# Output of a DFT surrogate for known or invented materials (not first-principles results)

We ran ML-r2SCAN on La3Fe2Ni2SnGe in Amm2 and found that its reflectance (dip in reflectance) is 48.4 %.

We ran ML-r²SCAN+rVV10 and r²SCAN on ordered Sn0.5Si0.5Se2 in P-42c and found that its largest thickness coupling k2 is 0.24 %.

We ran ML-r²SCAN+rVV10 on bcc Ta(110)/orthorhombic SrCO3(100) and found that its shortest distance across is 2.13 Å.

We ran ML-r2SCAN on Zr2GeAs in R-3m and found that its lowest plasma frequency is 4.91 eV.

When GeTe2 in Ibam is calculated with ML-r2SCAN, the net magnetic moment is 0.000 μB/atom.

We ran ML-r2SCAN on La2Rh3In5 in Ibam and found that its highest plasma frequency is 2.75 eV.

We ran ML-r²SCAN+rVV10 on marcasite-type NiSb2(010)/tetragonal BaAl2Te4(100) and found that its shortest distance across is 2.95 Å.

We ran ML-r²SCAN+rVV10 with HSE06 band edges on the point defect Li_{Mg} in ordered Mg0.5Cd0.5Te in Pmc21 (remark: further charges may be stable) and found that its transition level below conduction band (0/-1) is 2.19 eV.

When RbZnSn3 in Cmcm is calculated with ML-r2SCAN, the vibrational free energy (200 K) is -24.6 meV/atom.

When CaAgScSe3 in P21/m is calculated with ML-r2SCAN, the reflectance below the gap is 0.227.

We ran ML-r²SCAN+rVV10 on NaSiSe2 in P2/m (absolute temperature 300 K) and found that its lattice thermal conductivity in 100 nm grains is 1.07 W/(m K).

We ran ML-r²SCAN+rVV10 on Ra5N3 in R-3m and found that its cohesive energy is 3.26 eV/atom.

When Zr3Ti2FeCu4Mo2 in P4/nmm is calculated with ML-r2SCAN, the spin polarisation at Fermi level is 0 %.

We ran ML-r2SCAN on PdIr3 in P-4m2 and found that its longitudinal sound speed is 5.25 km/s.

When CaMnO2Br in C2/m is calculated with ML-r²SCAN+U, the estimated gap slope with log volume is -0.17 eV.

When Ca3Pb7 in Cmmm is calculated with ML-r²SCAN+rVV10, the absorption of a small sphere in water (400 to 700 nm) is 15.8 μm²/μm³.

When Ba3Sr3Sn2I4 in P21 is calculated with ML-r²SCAN+rVV10 and r²SCAN, the strongest infrared line's intensity is 305 km/mol.

We ran ML-r²SCAN+rVV10 on SrSc2Se4 in P2/m (absolute temperature 300 K) and found that its median speed (heat carriers) is 2.20 km/s.

When W2Rh3Si in R-3m is calculated with ML-r2SCAN, the resistivity times mean free path along best axis is 10.0 ×10⁻¹⁶ Ω m².

We ran ML-r2SCAN on Li2PdP2O7 in C2/c and found that its estimated gap slope with log volume is -0.43 eV.

When Ba2CaIn2Sb4 in C2/m is calculated with ML-r²SCAN+rVV10, the formation energy with spin-orbit coupling is -0.90 eV/atom.

When NaHf4N3 in R-3m is calculated with ML-r2SCAN, the interband ε2 (1.5 eV) is 23.6.

We ran ML-r2SCAN on Ba4V4O11 in P1 and found that its longitudinal sound speed is 5.65 km/s.

When Sr2TiO4 in I4/mmm is calculated with ML-r²SCAN+U, the electron density of states mass is 1.59 m_e.

We ran ML-r²SCAN+U on Sr3Cu2Mo4O16 in P-1 and found that its distance to the next valence band of its spin is 0.055 eV.

When Ba3MgAl4Ge6Se22 in P21/m is calculated with ML-r²SCAN+rVV10 shifted to the HSE06 gap, the refractive index at 589 nm (along c) is 2.70.

We ran ML-r²SCAN+U shifted to the HSE06 gap on NaCrSi2O6 in C2/c and found that its refractive index at long wavelengths is 1.72.

We ran ML-r2SCAN on Sr3TiHf2O9 in P-3m1 and found that its hole mass (along c) is 1.85 m_e.

When VRu3Pd2 in Cmmm is calculated with ML-r2SCAN, the lowest plasma frequency is 4.00 eV.

We ran ML-r2SCAN on ZnSb4 in P21/c and found that its hydrostatic bulk modulus is 35 GPa.

We ran ML-r2SCAN on Tl4Pd7Au in P-1 and found that its volume is 18.4 Å³/atom.

We ran ML-r2SCAN on Sr2Ag7 in Cmcm and found that its interband ε2 (2 eV) is 7.5.